Estimated by a model fitted to DFT

| compound | functional | remark | work of separation [J/m²] |
|---|---|---|---|
| Li3NbO4 (110) [I-43m] deposited on LaOF (001) [P4/nmm] | estimated r²SCAN+rVV10 | - | 1.2 |
| Cmcm Hf3AlN(001) on C2/c Ta2O5(100) | estimated r²SCAN+rVV10 | this method failed a lab check: work of separation | 2.4 |
| Y4C5 (010) [Pbam] deposited on Li2AgSb (110) [F-43m] | estimated r²SCAN+rVV10 | this method failed a lab check: work of separation | 1.5 |
| F-43m ZnS(110) on Fd-3m Gd2Sn2O7(110) | estimated r²SCAN+rVV10 | - | 0.8 |
| CdS (110) [F-43m] deposited on Cu2S (101) [P43212] | estimated r²SCAN+rVV10 | - | 0.6 |
| Cu3Au (100) [Pm-3m] deposited on TbZn (110) [Pm-3m] | estimated r²SCAN+rVV10 | - | 2.9 |
| Zr3O (0001) [R-3c] deposited on AuSn (0001) [P63/mmc] | estimated r²SCAN+rVV10 | - | 3.4 |
| C2/m Nb6C5(021) on Fm-3m Rh(111) | estimated r²SCAN+rVV10 | - | 4 |
| Co (0001) [P63/mmc] deposited on Fe2B (001) [I4/mcm] | estimated r²SCAN+rVV10 | - | 5 |
| WC (11-20) [P-6m2] deposited on YSi2 (103) [I41/amd] | estimated r²SCAN+rVV10 | - | 3.2 |
| R-3c InF3(10-14) on Pna21 MgSiN2(010) | estimated r²SCAN+rVV10 | - | 2.6 |
| Pnma CaZrO3(001) on P21/c LaTaO4(001) | estimated r²SCAN+rVV10 | - | 1.5 |
| CoPt (001) [P4/mmm] deposited on CdO (100) [Fm-3m] | estimated r²SCAN+rVV10 | this method failed a lab check: work of separation | 1.7 |
| TiRu (110) [Pm-3m] deposited on MgH2 (101) [P42/mnm] | estimated r²SCAN+rVV10 | this method failed a lab check: work of separation | 2.5 |
| MnGa (001) [P4/mmm] deposited on Nb2AlC (10-10) [P63/mmc] | estimated r²SCAN+rVV10 | - | 3 |
| Sc2Te3 (001) [Fddd] deposited on CdSnP2 (110) [I-42d] | estimated r²SCAN+rVV10 | - | 1 |
| VN (100) [Fm-3m] deposited on Sr3P4 (100) [Fdd2] | estimated r²SCAN+rVV10 | this method failed a lab check: work of separation | 0.8 |
| Pd7Se2 (100) [P21/c] deposited on CoPt (101) [P4/mmm] | estimated r²SCAN+rVV10 | - | 2.7 |
| Y3Ge5 (010) [Fdd2] deposited on Pm (0001) [P63/mmc] | estimated r²SCAN+rVV10 | - | 2.1 |
| Fm-3m ScSe(100) on Fm-3m ZrB12(100) | estimated r²SCAN+rVV10 | - | 2.4 |
| InN (11-20) [P63mc] deposited on Sc2Te3 (001) [Fddd] | estimated r²SCAN+rVV10 | - | 0.8 |
| Co2MnAl (110) [Fm-3m] deposited on Ba2SnO4 (001) [I4/mmm] | estimated r²SCAN+rVV10 | this method failed a lab check: work of separation | 1 |
| P63/mmc Ti3AlC2(0001) on P6/mmm YGa2(10-11) | estimated r²SCAN+rVV10 | - | 3.1 |
| N-terminated Ti3AlN (111) with a Sc (0001) overlayer | estimated r²SCAN+rVV10 | this method has passed no lab check, and failed one on pairs that react | 3.8 |
| Ni3Se2 (10-11) [R32] deposited on Na (111) [Im-3m] | estimated r²SCAN+rVV10 | - | 1.1 |
| Ti2O3 (01-12) [R-3c] deposited on ZrSi2 (010) [Cmcm] | estimated r²SCAN+rVV10 | - | 3.2 |
| PrB6 (111) [Pm-3m] deposited on Cr3C (010) [Pnma] | estimated r²SCAN+rVV10 | - | 4 |
| Cu (110) [Fm-3m] deposited on PrCd (100) [Pm-3m] | estimated r²SCAN+rVV10 | - | 2.7 |
| Ti-terminated Ti3AlC2 (0001) with an Os (0001) overlayer | estimated r²SCAN+rVV10 | this method has passed no lab check, and failed one on pairs that react | 5.7 |
| V2C (010) [Pbcn] deposited on RbNdSe2 (10-14) [R-3m] | estimated r²SCAN+rVV10 | this method failed a lab check: work of separation | 1.4 |
| YTaO4 (010) [P2/c] deposited on Li2S (111) [Fm-3m] | estimated r²SCAN+rVV10 | - | 0.7 |
| MgSiN2 (010) [Pna21] deposited on Ca2Ta2O7 (100) [Fd-3m] | estimated r²SCAN+rVV10 | - | 1.5 |